Ca5Gd4GeO13 [Pm] by ML-r2SCAN+U -> elastic modulus (E) 141 GPa
YCuNiGe2RuRh [R3m] by ML-r2SCAN meta-GGA -> elastic modulus (E) 168 GPa
Sr3Ta4IrO14 [P4/nmm] by ML-r2SCAN meta-GGA -> elastic modulus (E) 268 GPa
Zr8SiGeO6 [Pm-3m] by ML-r2SCAN meta-GGA -> elastic modulus (E) 187 GPa